# Output of a DFT surrogate (not first-principles results)

MoCaO₄ [I4₁/a, tetragonal], vacancy-mediated calcium self-diffusion, ion charge: 2, path: the easiest; ML-HSE06 on a learned potential's paths; migration barrier: 1.90 eV
chalcopyrite AgAlTe₂(110) contacted by tetragonal TaP(001); ML-r2SCAN+rVV10 with HSE06 band edges (remark: this method failed a lab check); n-type Schottky barrier: 1.04 eV
GeV₂S₄ [C2/m, monoclinic]; ML-r2SCAN; shear modulus: 43.3 GPa
NiP₃ contact to AlGaN₂(0001); ML-r2SCAN; interfacial energy γ: 1.54 J/m2
Pm-3m FeRh(110) on I-42d ZnSnAs2(101), fit 2; ML-r2SCAN+rVV10 with HSE06 band edges (remark: this method failed a lab check); n-type Schottky barrier: 0.40 eV
Mo₂Hf₂Zn₂N₃ (10-10) [P-3m1, trigonal]; ML-r2SCAN; CO adsorption energy (r2SCAN): -2.00 eV
Ta₅Sr [P6/mmm, hexagonal]; ML-r2SCAN; ω_p: 4.03 eV
Sr5Sn2N6 [Pbam], (010) surface, from the bulk band edges; ML-HSE06; VBM depth below vacuum: 2.65 eV
half-Heusler VFeSb(110)/cubic GaAs(100) heterojunction; ML-r2SCAN+rVV10 with HSE06 band edges; band offset VBM(VFeSb) − VBM(GaAs): -0.10 eV
GaCr₃Ti₇Ta₂₁N₃₂ [Pm, monoclinic], neutral missing nitrogen atom (VN), N-rich; ML-r2SCAN; formation enthalpy: 0.59 eV
glassy Si₂₅Al₄.₃P₄O₆₆.₆; ML-r2SCAN with HSE06's shift (remark: a learned potential made the glass; this method failed a lab check); estimated optical band gap E_g from the Tauc plot: 7.45 eV
glassy Hf–Si–La–O–N (18.9 at.% Hf, 11.3 at.% Si, 10 at.% La, 28.7 at.% O and 31.1 at.% N); ML-r2SCAN+rVV10 (remark: a learned potential made the glass); mass per unit volume: 7.22 g/cm^3